Machine-learning estimates, not calculations

Formula, Theory, Remark, Work of separation [J/m²]
film of ruthenium dioxide (100) on NaRhO2(10-14), surrogate r2SCAN+rVV10, this method failed a lab check: work of separation, 1.4
film of ditantalum boride (001) on cubic carbon(100), surrogate r2SCAN+rVV10, this method failed a lab check: work of separation, 6.5
Pm-3n Cr3Si(100) on Fm-3m La(111), surrogate r2SCAN+rVV10, -, 3.3
Fm-3m PaN(100) on P63/mmc Co(10-11), surrogate r2SCAN+rVV10, -, 3.8
film of molybdenum phosphide (0001) on platinum manganese (001), surrogate r2SCAN+rVV10, -, 4.5
molybdenum(110)/lithium metasilicate (100), surrogate r2SCAN+rVV10, this method failed a lab check: a work of adhesion's change between two substrates, 0.7
film of tantalum phosphide (001) on diiron boride (001), surrogate r2SCAN+rVV10, -, 5.2
film of tantalum triselenide (001) on PtSb(10-11), surrogate r2SCAN+rVV10, -, 1
film of antimony trisulfide (100) on Sb2AsS2(20-1), surrogate r2SCAN+rVV10, -, 0.3
film of titanium disilicide (010) [Cmcm] on holmium monotelluride (100), surrogate r2SCAN+rVV10, -, 1.8
film of hexagonal carbon(0001) on magnesium antimonide (0001), surrogate r2SCAN+rVV10, this method failed a lab check: work of separation, 0.4
film of silver(100) on Cu3Al(001), surrogate r2SCAN+rVV10, -, 2.2